Machine-learning estimates, not calculations

[surrogate HSE06] rutile TiO2 (space group P42/mnm), vacancy of O next to interstitial Co (remark: shallow levels aren't counted): transition level above valence band (+3/+1) = 3 eV
[ML-estimated HSE06] low quartz (silicon dioxide), Li interstitial defect next to an As-for-Si substitution (remark: shallow levels aren't counted): transition level above valence band (+2/+1) = 2.83 eV
[ML-estimated HSE06] monoclinic HfO2 (space group P21/c), B on Hf's site next to Re on Hf's site (remark: shallow levels aren't counted): transition level above valence band (-1/-2) = 4.86 eV
[ML-predicted HSE06] gallium(III) arsenide, Mn interstitial defect next to a Cu interstitial defect (remark: shallow levels aren't counted): transition level above valence band (0/-1) = 1.34 eV